Estimates, from a fitted model

For each compound: ML-estimated thermal conductivity [W/(m K)]; ML-estimated bulk modulus [GPa]; ML-estimated formation enthalpy [eV/at.]; ML-estimated highest phonon frequency [cm⁻¹]; ML-estimated shear modulus [GPa]
scandium magnesium antimonide (ScMg2Sb2): 3.8 48 -0.70 268 32.8
strontium silver tin sulfide (SrAg2SnS4): 0.63 40 -0.86 352 15.8
Tl3SbTe3: 0.34 18 -0.24 159 6.6
Ge3As4: 5.1 47 -0.07 288 29.9
Li2CuS2: 7.9 50 -0.98 452 23.4
titanium palladium bromide (Ti2PdBr): 4.4 100 -0.75 271 32.9
NbSe1.52S0.48: 4.7 49 -1.03 363 26.7
Na3Mg3InP4: 2.7 43 -0.67 348 25.0
Cu0.75Na0.02Ag0.18InTe2: 1.7 40 -0.33 194 17.6
Ca2.95Fe0.05Sc2Ge3O12H0.28: 3.4 130 -2.95 949 60
zinc tin arsenide (ZnSn2As2) [R-3m, #166]: 15 54 -0.16 198 28.9
aluminum gallium nitride (Al0.06Ga0.94N): 44 200 -0.77 717 115
MgTi0.6Si0.4N2 [Pna21, #33]: 7.5 150 -1.38 923 83
lanthanum strontium tantalum oxide (La0.005Sr1.995Ta2O7): 1.7 120 -3.31 882 71
Cd3Pd15Tl2Ti2S7: 3.4 110 -0.54 359 29.9
yttrium europium oxide (Y3Eu5O12) [Ia-3d, #230]: 4.6 140 -3.67 611 60
Te3GeIr: 2.2 45 -0.24 244 23.4
barium manganese indium selenide (Ba3MnIn4Se10): 0.72 36 -1.27 256 16.8
lutetium titanium phosphide (LuTiP): 13 110 -1.18 340 64
LiCdN0.2Sb0.8: 2.2 48 -0.37 348 27.4
samarium gallium oxide (SmGaO3): 6.1 190 -3.09 684 92
GdNi4B3O10 [Cm, #8]: 4.1 170 -2.24 1276 70
MgZnI4: 0.8 15 -0.99 268 8.1